Crystal; Symmetry; Theory; Density [g/cc]
Mn8 O30 Sn10 Y1; No. 1; ML-DFT-r2SCAN; 6.2